Neural-network predictions for known or invented materials

According to ML-HSE06 hybrid DFT, CdSb (space group P-1) has a predicted band gap of 0.17 eV.

At the ML-r2SCAN with HSE06 band edges level, a film of Ca2In on β-Ga2O3(100) (remark: this method failed a lab check) shows an electron barrier of 0.14 eV.

At the ML-r2SCAN+rVV10 level, Zr6CCl12 (space group No. 148) shows a mean electron mass of 4.3 m_e.

At the ML-r2SCAN+rVV10 with HSE06 band edges level, monoclinic As2Se3(010) covered by hexagonal AuSn(10-11), fit 2 (remark: this method failed a lab check) shows an electron barrier of 0.91 eV.

According to ML-r2SCAN meta-GGA, TiPdZnCa (space group No. 216) has an energy of formation of -0.32 eV/atom.

At the ML-r2SCAN meta-GGA level, ScNbRh2Bi2 (space group Pmn21) shows an energy of formation of -0.66 eV/atom.

According to ML-DD-RSH-CAM, a Sb-for-Ge substitution in Ge2SeS (space group No. 26) (remark: further charges may be stable) has a transition level above valence band (+1/0) of 1.31 eV.

According to ML-r2SCAN+rVV10 with HSE06 band edges, rhombohedral RbTbSe2(0001) covered by face-centered cubic Ag(100) (remark: this method failed a lab check; 4f levels left out) has an electron barrier of 2.56 eV.

At the ML-r2SCAN+rVV10 level, Sr3Ag3Te4Pd5 (space group No. 156) shows an energy of formation of -0.74 eV/atom.

At the ML-r2SCAN+rVV10 level, the (001) surface of Cd14TiSe16 (space group Pma2) shows a surface energy of 0.49 J/m2.

According to ML-r2SCAN meta-GGA, BiMgO3 (space group No. 146) has a hole mass of 4.2 m_e.

According to ML-r2SCAN meta-GGA, HfNi2Ga on SiGe(001) has an interface energy of 0.49 J/m².